Machine-learning estimates, not calculations

surrogate HSE06 predicts that the arsenic-hydrogen pair (As_{Hf}–H_{i}) in HfZrO4 (HZO) [Pc] (ordered arrangement of the alloy atoms) (remark: shallow levels aren't counted) has a transition level above valence band (0/-1) of 4.46 eV.
ML-HSE06 predicts that Sc on Al's site next to interstitial Li in wurtzite AlN [P63mc] (remark: shallow levels aren't counted) has a transition level above valence band (+1/-1) of 5.18 eV.
estimated HSE06 predicts that the silver-nitrogen pair (Ag_{Hf}–N_{i}) in polar orthorhombic hafnium oxide [Pca21] (remark: shallow levels aren't counted) has a transition level above valence band (-2/-4) of 3.33 eV.
surrogate HSE06 predicts that the phosphorus-vacancy pair (P_{C}–V_{Si}) in 4H-silicon carbide [P63mc] (remark: shallow levels aren't counted) has a transition level above valence band (-1/-2) of 2.39 eV.
ML-estimated HSE06 gives Se on Si's site next to interstitial vanadium (V, which isn't a vacancy) in diamond cubic Si [Fd-3m] (remark: shallow levels aren't counted) a transition level above valence band (+1/0) of 0.97 eV.
estimated HSE06 predicts that the carbon-magnesium pair (C_{Si}–Mg_{Si}) in zircon-type ZrSiO4 (remark: shallow levels aren't counted) has a transition level above valence band (0/-1) of 1.58 eV.
surrogate HSE06 predicts that the indium-silicon pair (In_{Al}–Si_{O}) in theta-alumina (remark: shallow levels aren't counted) has a transition level above valence band (0/-1) of 3.96 eV.
ML-predicted HSE06 predicts that the carbon-nickel pair (C_{Ga}–Ni_{i}) in GaN (gallium nitride) (remark: shallow levels aren't counted) has a transition level above valence band (+1/0) of 3.05 eV.
ML-predicted HSE06 predicts that the carbon-zinc pair (C_{Zn}–Zn_{i}) in ZnO (zinc oxide) (remark: shallow levels aren't counted) has a transition level above valence band (+4/+2) of 0.88 eV.
surrogate HSE06 gives the magnesium-iron pair (Mg_{Ti}–Fe_{i}) in rutile (titanium dioxide) (remark: shallow levels aren't counted) a transition level above valence band (0/-1) of 2.04 eV.
estimated HSE06 predicts that the arsenic-tin pair (As_{O}–Sn_{Si}) in α-quartz silica [P3221] (remark: shallow levels aren't counted) has a transition level above valence band (-1/-2) of 7.68 eV.